| Crystal | Symmetry | Functional | Remark | Result |
|---|---|---|---|---|
| (10-10) AcCd2 surface | P63/mmc | ML-r2SCAN meta-GGA | - | surface formation energy 0.8 J/m^2 |
| P21/m Ta2Se3(10-1) on I4/mmm Ba2HfS4(001) | - | ML-r2SCAN+rVV10 with HSE06 band edges | this method failed a lab check | n-type Schottky barrier height 0.4 eV |